## ZnSe0.375Te0.625/Al0.4375Ga0.5625As0.4375Sb0.5625 on ZnSe0.375Te0.625(001)
ML-HSE06+SOC results
remark: this method failed a lab check
electron barrier from the first layer into the second: 0.01 eV

## La2CBr2 (0001) [R-3m] covered by CeO2 (110)
ML-r²SCAN+rVV10 results
remark: this method failed a lab check
work of separation: 0.33 J/m²

## Rb2Ga2Pb3O10 (Fdd2)
ML-r²SCAN results
static permittivity: 13.9

## cubic Zn8PoSe7 (No. 216), V_Po, in the growth that favours it most
ML-r²SCAN with HSE06 band edges results
remark: further charges may be stable
formation energy with Fermi level in mid gap: 1.62 eV

## β-Ga2O3 (001) with a VIr3 overlayer
ML-r²SCAN with HSE06 band edges results
remark: this method failed a lab check
electron barrier: 0.59 eV

## PtSe2 monolayer/Tl (0001)
ML-r²SCAN+rVV10 results
unrelaxed work of separation: 0.59 J/m²

## tetragonal ordered Ga0.5Al0.5N (No. 122), As_N, in the growth that favours it most
ML-r²SCAN with HSE06 band edges results
remark: further charges may be stable
formation energy with Fermi level in mid gap: 3.83 eV

## amorphous Al68Ni32 oxide
ML-r²SCAN with HSE06's shift results
remark: a learned potential made the glass; this method failed a lab check
predicted Tauc gap: 4.54 eV

## monoclinic K2PtS15 (No. 9), Li_i
ML-r²SCAN+rVV10 with HSE06 band edges results
remark: further charges may be stable
transition level above valence band (+1/0): 1.77 eV

## Cs3InAs2 (Ibam), interstitial H
an ML model of the study of a defect (r²SCAN+rVV10, against HSE06's band edges) results
remark: further charges may be stable
defect's formation energy in mid-gap, under the growth that favours it: 0.85 eV

## ZnO (0001)B covered by SrTe (100), coincidence cell 2
ML-r²SCAN+rVV10 results
remark: this method failed a lab check
work of separation: 1.28 J/m²

## monoclinic LiTlRuRhF9 (No. 13), at 300 K
ML-r²SCAN results
isotopically pure lattice thermal conductivity: 0.91 W/(m K)